Learned estimates of DFT results for real and hypothetical materials:

crystal  theory  remark  result
InAs/Al₀.₈₁₂₅Ga₀.₁₈₇₅As₀.₂₅Sb₀.₇₅ heterostructure, coherently strained to (110)-oriented GaSb  ML-HSE06 with spin–orbit coupling  this method failed a lab check  valence band offset ΔEv (positive if lower in Al₀.₈₁₂₅Ga₀.₁₈₇₅As₀.₂₅Sb₀.₇₅) -0.21 eV
Ga₀.₁₂₅In₀.₈₇₅As/Ga heterostructure, coherently strained to (001)-oriented GaAs  ML-HSE06 with spin–orbit coupling  this method failed a lab check  valence band offset ΔEv (positive if lower in Ga) 0.20 eV
Al₀.₁₈₇₅In₀.₈₁₂₅P/Zn₀.₅₆₂₅Hg₀.₄₃₇₅S heterostructure, coherently strained to (001)-oriented Zn₀.₇₅Cd₀.₂₅Se  ML-HSE06 with spin–orbit coupling  this method failed a lab check  valence band offset ΔEv (positive if lower in Hg₀.₄₃₇₅Zn₀.₅₆₂₅S) 0.41 eV
Ga₀.₈₁₂₅Al₀.₁₈₇₅As/Al₀.₈₇₅Ga₀.₁₂₅As₀.₈₁₂₅P₀.₁₈₇₅ heterostructure, coherently strained to (001)-oriented GaAs  ML-HSE06 with spin–orbit coupling  this method failed a lab check  valence band offset ΔEv (positive if lower in Al₀.₈₇₅Ga₀.₁₂₅As₀.₈₁₂₅P₀.₁₈₇₅) 0.48 eV
GaAs/Al0.75Ga0.25Sb on GaAs(001)  ML-HSE06 with spin–orbit coupling  this method failed a lab check  valence band offset ΔEv (positive if lower in Al₀.₇₅Ga₀.₂₅Sb) -0.82 eV
In0.1875Ga0.8125As0.0625Sb0.9375/In0.375Al0.3125Ga0.3125As on Al0.6875Ga0.3125Sb(110)  ML-HSE06 with spin–orbit coupling  this method failed a lab check  valence band offset ΔEv (positive if lower in In₀.₃₇₅Al₀.₃₁₂₅Ga₀.₃₁₂₅As) 0.54 eV
Al₀.₃₇₅In₀.₆₂₅P/CdSe heterostructure, coherently strained to (110)-oriented Ge  ML-HSE06 with spin–orbit coupling  this method failed a lab check  valence band offset ΔEv (positive if lower in CdSe) -0.02 eV
ZnS₀.₁₂₅Se₀.₃₇₅Te₀.₅/Hg₀.₁₈₇₅Cd₀.₀₆₂₅Mg₀.₇₅Se heterostructure, coherently strained to (001)-oriented Zn₀.₂₅Cd₀.₇₅Se  ML-HSE06 with spin–orbit coupling  this method failed a lab check  valence band offset ΔEv (positive if lower in Hg₀.₁₈₇₅Cd₀.₀₆₂₅Mg₀.₇₅Se) 0.97 eV
ZnSe₀.₈₇₅S₀.₁₂₅/ZnSe₀.₇₅S₀.₂₅ heterostructure, coherently strained to (001)-oriented GaAs  ML-HSE06 with spin–orbit coupling  this method failed a lab check  valence band offset ΔEv (positive if lower in ZnS₀.₂₅Se₀.₇₅) 0.04 eV
Hg0.1875Zn0.625Cd0.1875S0.4375Se0.5625/In0.3125Ga0.6875As0.5P0.5 on GaAs(001)  ML-HSE06 with spin–orbit coupling  this method failed a lab check  valence band offset ΔEv (positive if lower in In₀.₃₁₂₅Ga₀.₆₈₇₅As₀.₅P₀.₅) -0.66 eV
Ge/Si₀.₈₁₂₅Ge₀.₀₆₂₅Sn₀.₁₂₅ heterostructure, coherently strained to (001)-oriented GaAs  ML-HSE06 with spin–orbit coupling  this method failed a lab check  valence band offset ΔEv (positive if lower in Si₀.₈₁₂₅Ge₀.₀₆₂₅Sn₀.₁₂₅) 0.42 eV
Ga₀.₄₃₇₅Al₀.₅₆₂₅Sb/In₀.₃₇₅Ga₀.₆₂₅As₀.₃₇₅Sb₀.₆₂₅ heterostructure, coherently strained to (110)-oriented InP  ML-HSE06 with spin–orbit coupling  this method failed a lab check  valence band offset ΔEv (positive if lower in In₀.₃₇₅Ga₀.₆₂₅As₀.₃₇₅Sb₀.₆₂₅) -0.04 eV
InP/Ga₀.₈₁₂₅Al₀.₁₈₇₅Sb heterostructure, coherently strained to (110)-oriented InP  ML-HSE06 with spin–orbit coupling  this method failed a lab check  valence band offset ΔEv (positive if lower in Al₀.₁₈₇₅Ga₀.₈₁₂₅Sb) -1.24 eV
In₀.₁₈₇₅Al₀.₁₂₅Ga₀.₆₈₇₅As₀.₆₂₅P₀.₃₇₅/Al₀.₀₆₂₅In₀.₉₃₇₅P heterostructure, coherently strained to (001)-oriented GaAs  ML-HSE06 with spin–orbit coupling  this method failed a lab check  valence band offset ΔEv (positive if lower in In₀.₉₃₇₅Al₀.₀₆₂₅P) 0.15 eV
Ga₀.₅₆₂₅Al₀.₄₃₇₅As/In₀.₀₆₂₅Al₀.₉₃₇₅As₀.₁₈₇₅P₀.₈₁₂₅ heterostructure, coherently strained to (001)-oriented AlAs₀.₅₆₂₅P₀.₄₃₇₅  ML-HSE06 with spin–orbit coupling  this method failed a lab check  valence band offset ΔEv (positive if lower in In₀.₀₆₂₅Al₀.₉₃₇₅As₀.₁₈₇₅P₀.₈₁₂₅) 0.72 eV
In₀.₁₂₅Al₀.₈₇₅As₀.₈₁₂₅Sb₀.₁₈₇₅/In₀.₁₂₅Al₀.₆₂₅Ga₀.₂₅As₀.₃₇₅Sb₀.₆₂₅ heterostructure, coherently strained to (001)-oriented InP  ML-HSE06 with spin–orbit coupling  this method failed a lab check  valence band offset ΔEv (positive if lower in In₀.₁₂₅Al₀.₆₂₅Ga₀.₂₅As₀.₃₇₅Sb₀.₆₂₅) -0.53 eV